Surrogate-model predictions

Formula	Symmetry	System	Functional	Migration barrier [eV]
MgO	#225	interstitial Nb diffusion, rock-salt, triply positive	ML-predicted DFT (r2SCAN)	1.93
Ti	#194	vacancy-assisted diffusion of substitutional B on Ti sites, hcp	ML-predicted DFT (r2SCAN)	1.1
ZrO2	P21/c	Nb migration by the interstitial mechanism, monoclinic, charge +5	ML-DFT (r2SCAN)	2.18
InP	#216	interstitial S diffusion, zinc-blende, doubly positive	ML-DFT (r2SCAN)	1.3